Rough figures, taken from calculations and perturbed at random

compound  symmetry  case  functional  remark  result
4H-SiC  -  first-neighbour pair formed by one H atom in an interstitial position and a vacancy on the C sublattice  approximate HSE06  -  (+3/+1) level measured from the valence band maximum 1.32 eV
bulk 2H-MoS2  -  Cl on S's site next to a vacancy of S  approximate HSE06  -  binding energy (positive if they attract) (between neutral defects) 0.62 eV
C  Fd-3m  substitutional Mg on the C site as a nearest neighbour of Sn at a site normally held by C  approximate HSE06  -  energy of the 0/-1 transition above the valence band top 5.14 eV
GaAs  -  Hf interstitial with charge +1, zinc-blende, unpaired electrons: 3  approximate HSE06  The search reached its limit of time before it had tried every likely hop, so a lower path is likelier than usual; If the spin changes on the way, to 1 unpaired electrons, the barrier in r2SCAN could be as low as 0.88 eV  diffusion barrier (in all three dimensions) 2 eV
HfO2  Pca21  F-on-O substitution with Mg occupying one Hf site as its nearest neighbour  approximate HSE06  the host may rearrange around F_O–Mg_Hf(+2); a lower state of F_O–Mg_Hf(+2) may be missing; the host may rearrange around F_O–Mg_Hf(+1)  transition level for +2/+1 relative to the VBM 0.9 eV
bixbyite In2O3  -  Zr_In-V_O pair  approximate HSE06  -  +3/+2 charge-state transition energy above the VBM 2.21 eV
beta-Si3N4  P63/m  Ge_Si substitution  approximate HSE06  -  transition level above valence band (0/-2) 4.73 eV
wurtzite GaN  P63mc  substitutional Li on the Ga site and a single F atom replacing N side by side  approximate HSE06  -  binding energy (positive if they attract) (F_N(+2) + Li_Ga(-2) → F_N–Li_Ga(0)) 2.85 eV
zircon-type HfSiO4  -  complex of a single Y atom replacing Hf and P on the Si sublattice at nearest-neighbour separation  approximate HSE06  -  stabilization energy of the pair in P_Si(+1) + Y_Hf(0) → P_Si–Y_Hf(+1) 0.39 eV
HfZrO4  Pc  Si on the Hf site beside a F_O substitution, an ordered alloy  approximate HSE06  -  binding energy (positive if they attract) (between neutral defects) 0.76 eV
β-Ga2O3  C2/m  Fe_Ga-In_Ga pair  approximate HSE06  -  binding energy of the pair in charge state +1 -0.12 eV
α-Al2O3  R-3c  C_O-V_O pair  approximate HSE06  -  pair binding energy (C_O(0) + v_O(+2) → C_O–v_O(+2)) 1.37 eV